Learned estimates of DFT results for known or invented materials

compound, space group, system, functional, remark, result
amorphous SiO2/HfO2 interface modified by an oxide layer of 50 at.% Tb and 50 at.% Sm on a cation basis, -, -, ML-r²SCAN, a learned potential made the glass; this method failed a lab check; the HfO2 is largely crystalline, ΔVth -0.46 V
In2AsTe, P-3m1, "indium vacancy migration, path: the easiest", ML-r2SCAN on a learned potential's paths, -, migration barrier 1.0 eV
intermetallic La2RhAu3Al4, P-4m2, -, ML-r²SCAN, -, predicted E_gap 0.0 eV
HfW2 on Ge(001), -, -, ML-r2SCAN with HSE06 band edges, this method failed a lab check, barrier height ΦBn 0.4 eV
PdGe/α-Ga2O3(0001) Schottky contact, -, -, ML-r²SCAN, -, interfacial energy γ 1.5 J m⁻²
sinoite-structured Si2N2O(110) covered by Pt(111), -, -, ML-r2SCAN+rVV10 with HSE06 band edges, -, barrier height ΦBn 4.7 eV
vanadium oxide (VO3), Pm-3m, -, ML-r²SCAN, -, electrical resistivity at 300 K 37 μΩ-cm
YLaP2O8, Pnna, at 300 K, ML-r²SCAN, -, isotopically pure κph 3 W/(m·K)
Pt4Zn11Al, P-42m, (001) surface, ML-r²SCAN, -, work function φ 4.2 eV
ordered SnSe0.2S0.8, Cmc21, -, ML-r2SCAN+rVV10, -, predicted E_gap 1.0 eV
AlYNaOF5, Pnma, -, ML-r²SCAN, -, modulus of rigidity 52 GPa
Ti2Ga/InGaP2(001) Schottky contact, -, -, ML-r²SCAN, -, interfacial energy γ -0.2 J m⁻²